Estimates for ideal, clean interfaces

TiAl₃(112)/TmAu(110) by ML-estimated r²SCAN+rVV10 → interface separation energy 2.52 J m-2
ZrH₂(112)/Cu₃Sn(100) by ML-estimated r²SCAN+rVV10 → interface separation energy 2.26 J m-2
Fm-3m Th(111) on P63mc CdS(10-10) by ML-estimated r²SCAN+rVV10 (remark: this method failed a lab check: work of separation) → interface separation energy 1.5 J m-2
PtSe₂(0001)/MgSiN₂(100) by ML-estimated r²SCAN+rVV10 (remark: this method failed a lab check: work of separation) → interface separation energy 0.66 J m-2
MoP(0001)/YNi₂(111) by ML-estimated r²SCAN+rVV10 → interface separation energy 3.6 J m-2
FeB(110)/Nb₆C₅(111̄) by ML-estimated r²SCAN+rVV10 → interface separation energy 3.62 J m-2
Os(0001)/MgSb₂O₆(001) by ML-estimated r²SCAN+rVV10 (remark: this method failed a lab check: work of separation) → interface separation energy 3.19 J m-2
TaAs₂(201̄)/ScB₂(112̄0) by ML-estimated r²SCAN+rVV10 → interface separation energy 2.38 J m-2